# Machine-learning estimates for real and hypothetical materials (not calculations)

ML-r2SCAN+rVV10 shifted to the HSE06 gap gives SbBr3 (R-3) a real refractive index (589 nm) of 2.52. ML-r2SCAN+rVV10 predicts that monoclinic Ge1 Te3 Yb1 (P2_1/m) has an energy of the lowest-lying plasmon of 15.8 eV. ML-r2SCAN gives triclinic Cu3 Ga4 In6 La1 Sn1 (P-1) an ε_2^inter(1.25 eV) of 56.6. ML-r2SCAN gives orthorhombic In1 Ir2 Y2 (Immm) a solar-weighted absorptance of an optically thick sample of 46.7 %. ML-r2SCAN+rVV10 predicts that a WSi2(001) (I4/mmm)/TbAs(100) (Fm-3m) junction has a shortest interfacial contact distance of 2.44 angstrom. ML-r2SCAN gives hexagonal Bi2 Mo1 Sc6 (P-62m) a spectral width of the hyperbolic regime of 0.000 eV. ML-r2SCAN predicts that CaRuIrSb2 (P3221) has an ε_2^inter(2 eV) of 15.4. ML-r2SCAN+rVV10 predicts that tetragonal As1 Nd2 S1 (I4_1/amd) has a cohesive energy of 5.78 eV per atom. ML-r2SCAN gives tetragonal Ir12 Mn3 Ni1 (P4/mmm) a density of states at the Fermi level of 0.89 per eV per atom. ML-r2SCAN gives rhombohedral Co4 Hf3 Sc1 (R-3m) a Fermi-level density of states of 0.357 per eV per atom. ML-r2SCAN predicts that Cu2CSe3 (Imma) has a Poisson's ratio of 0.315. ML-r2SCAN gives tetragonal Ca1 Mo1 O4 (I4_1/amd) an estimated energy gap including spin-orbit interaction of 4.22 eV. ML-r2SCAN predicts that orthorhombic Ag1 Hf1 S4 Y1 (Imma) has a T_Debye of 258 K. ML-HSE06 predicts that orthorhombic Be6 O8 Si1 (Pnma) has an estimated minimum direct band gap with spin-orbit coupling of 8.49 eV. ML-r2SCAN gives Sr3PdON2 (P4/mmm) (at 300 K) a median velocity of the phonons responsible for heat conduction of 2.62 km/s. ML-r2SCAN gives cubic C1 La3 Tl1 (Pm-3m) an ε_2^inter(1 eV) of 22.8. ML-r2SCAN+rVV10 predicts that SrGa2O2Se2 (Cccm) (at 300 K) has a median τ of heat-carrying phonons of 10.0 ps. ML-r2SCAN gives hexagonal Cu1 Mg5 Sc3 (P-62m) a stiffness coefficient c33 of 78 GPa. ML-r2SCAN+rVV10 gives rhombohedral Br3 I6 Rb3 Sb2 (R3) a vib. free energy (200 K) of -42.8 meV/atom. ML-r2SCAN gives trigonal Au1 Ba1 Ca3 La1 (P3m1) a reflectivity at 450 nm of 56.7 %. ML-r2SCAN+rVV10 with HSE06 band edges predicts that antisite Se on the Mo sublattice (SeMo) in rhombohedral Mo1 O1 Se1 (R3m) (in the growth limit that most favours this defect) (remark: further charges may be stable) has a formation energy (charge 0, Fermi level at VBM) of 4.02 eV. ML-r2SCAN gives triclinic F14 K4 P2 Sn1 (P-1) a ΣI_IR of 5691 km/mol. ML-r2SCAN+rVV10 gives trigonal Cl7 S1 Y3 (P3m1) a ΔE(VB1–VB2) of 0.003 eV. ML-r2SCAN+rVV10 predicts that CsYMgCl6 (P312) has a density-of-states mass of conduction electrons of 5.8 mₑ. ML-r2SCAN gives monoclinic Au3 Ca1 Si2 (C2/m) a v_l of 3.69 km/s. ML-r2SCAN predicts that monoclinic K3 O4 Ta1 (P2/c) has an estimated direct band gap of 4.43 eV. ML-r2SCAN predicts that tetragonal Au1 Fe1 Ga1 Zr2 (I4mm) has a Poisson's ratio of 0.340. ML-r2SCAN+U gives rhombohedral As2 O3 (R-3c) a vib. free energy (200 K) of 47.4 meV/atom. ML-r2SCAN+U+rVV10 shifted to the HSE06 gap gives Cs4SiMo2Cl10O4 (P1) a maximum theoretical PV efficiency for a 0.5-micrometer-thick absorber (direct absorption only) of 1.4 %. ML-r2SCAN predicts that trigonal Br1 F3 Mo2 Na6 O7 (P3m1) has a vib. free energy (50 K) of 54.6 meV/atom. ML-r2SCAN gives Ca4Co3Ga16 (P4/mmm) an absorptive part ε_2 of the interband dielectric function averaged from 800 to 2500 nm of 40.1. ML-r2SCAN predicts that rhombohedral Co1 Hf3 Y2 (R-3m) has an ε_2^inter(3 eV) of 13.9.